Predictions of a model fitted to DFT for materials that may not exist (not calculations)

interface between CuAl and AlN(0001) / ML-r²SCAN / γ_int 1.97 J/m^2
tetragonal Pm2MnPt9 [P4/mmm] / ML-r²SCAN (remark: 4f levels left out) / estimated energy band gap 0.00 eV
orthorhombic CaRhBN [Pmc2_1], neutral nitrogen vacancy, μ_N at the N-rich limit / ML-r²SCAN / E_form 2.74 eV
orthorhombic ScSe3 [Cmcm] / ML-HSE / estimated energy band gap 0.00 eV
Hf2Zr2SnC3 [P4/m] / ML-r²SCAN / estimated energy band gap 0.00 eV
In0.625Ga0.375As0.6875P0.3125/In0.6875Al0.3125As0.625P0.375 heterojunction, coherently strained to (001)-oriented InP / ML-HSE06 with spin–orbit coupling (remark: this method failed a lab check) / valence band offset (In0.625Ga0.375As0.6875P0.3125 relative to In0.6875Al0.3125As0.625P0.375) 0.19 eV
La3ZnN [R-3c] / ML-r²SCAN / r2SCAN plasma frequency 1.71 eV
cubic Nb12AsAu2S24 [Pm-3m] / ML-r²SCAN / G-modulus 34.6 GPa
NiO6Pt [P63/m] / ML-r²SCAN / heat of formation -0.25 eV/atom
InAlAs2–a-Ti0.9Sn0.1O2 interface / ML-r²SCAN with hybrid band edges (remark: a learned potential made the glass; this method failed a lab check) / electron injection barrier 0.38 eV
triclinic RaCaH4(001) slab [P-1] / ML-r²SCAN / IP 4.21 eV
Zr6NbAl5 [P2/m] / ML-r²SCAN / estimated energy band gap 0.00 eV
YPd3 on Ga2AsP(110) / ML-r²SCAN / γ_int 0.28 J/m^2
orthorhombic Ca3Ru2Zn9 [Immm] / ML-r²SCAN / G-modulus 34.8 GPa
W3Mo on a-HfSiO4 / ML-r²SCAN (remark: a learned potential made the glass; this method failed a lab check) / effective workfunction Φ_eff 4.19 eV
face-centered cubic elemental rhodium, dilute-limit S incorporation / ML-r²SCAN / solution energy referenced to the solute's elemental chemical potential 1.07 eV